Within ML-r²SCAN+rVV10, P4/mmm K2PdCl4(100) on I222 Ag2BaSnS4(010) is found to have an interfacial dipole of -0.96 eV.

Within ML-r²SCAN+rVV10, SnO (001) (P4/nmm) deposited on AgI (100) (F-43m) is found to have an interfacial dipole of -1.19 eV.

Fd-3m TiW(100) [bcc (100)] on P2/c InTaO4(110) was studied in ML-r²SCAN+rVV10, where its interfacial dipole equals -0.26 eV.

Ba$_{2}$PbO$_{4}$ (001) (I4/mmm) deposited on CdSe (110) (F-43m) was studied in ML-r²SCAN+rVV10, where its interfacial dipole equals -2.52 eV.

Within ML-r²SCAN+rVV10, P4/mmm TaRu(101) on Fm-3m PbTe(100) is found to have an interfacial dipole of 0.67 eV.

PbSe (111) (Fm-3m) deposited on InP (110) (F-43m) was studied in ML-r²SCAN+rVV10, where its interfacial dipole equals -0.67 eV.

Within ML-r²SCAN+rVV10, CdCl$_{2}$ (0001) (R-3m) deposited on SrY$_{2}$O$_{4}$ (001) (Pnma) is found to have an interfacial dipole of -0.09 eV.

Within ML-r²SCAN+rVV10, BN (110) (F-43m) deposited on MnTiO$_{3}$ (0001) (R-3) is found to have an interfacial dipole of 0.91 eV.